hexagonal Sn (P63/mmc), Y at infinite dilution; ML-r2SCAN; heat of solution from its element -0.50 eV
Cu2CdGeTe4 (I-42m), N on Te's site, in the growth that favours it most; ML-r²SCAN+rVV10 with HSE06 band edges (remark: further charges may be stable); formation energy with Fermi level in mid gap 2.81 eV
non-crystalline TiO2–ZrO2 (79 mol% TiO2, 21 mol% ZrO2); ML-r2SCAN (remark: a learned potential made the glass); static dielectric constant 30.2
wurtz-stannite Ag2ZnSiS4, S vacancy (V_S); ML-r²SCAN with HSE06 band edges (remark: further charges may be stable); transition level above valence band (0/-1) 1.97 eV
BiGeSbO6 (P42nm); ML-HSE06; electronic permittivity 4.63
tetragonal RaCaGe2F12 (I4/mmm); ML-r2SCAN; estimated band gap 6.82 eV
non-crystalline SnO2–GeO2 (90 mol% SnO2, 10 mol% GeO2); ML-r²SCAN+rVV10 (remark: a learned potential made the glass); Young's modulus 121 GPa
orthorhombic NiAu2F8 (Immm); ML-HSE06; estimated band gap 3.60 eV
(100)-oriented monoclinic La2Zr3Si4 surface (P21/c); ML-r2SCAN; adsorption energy of H by r2SCAN -0.65 eV
non-crystalline Zr0.88Al0.08Lu0.04O0.78N0.78; ML-r²SCAN with HSE06's shift (remark: a learned potential made the glass; this method failed a lab check); estimated Tauc gap 3.04 eV
monoclinic V3Cu4As4 (Pm); ML-r2SCAN; shear modulus 54 GPa
monoclinic C14H8N2S2 (P21/c); ML-r²SCAN+rVV10; shear modulus 5.5 GPa
Pb3Ni3SO6(AsO4)2 (Pmm2); ML-r2SCAN; static dielectric constant 19.5
orthorhombic LaTa3O9 (Pnma), neutral O vacancy (V_O), O-rich growth conditions; ML-r2SCAN; formation energy 5.87 eV
(20-21)-oriented trigonal Ti3MoAu2 surface (P-3m1); ML-r2SCAN; work function 3.91 eV
K0.5Na0.5Nb0.5Sb0.5O3/CaSnO3 on KTaO3(001); an ML model of a dielectric-dependent hybrid with spin–orbit coupling (remark: this method failed a lab check); electron barrier from the first layer into the second -0.05 eV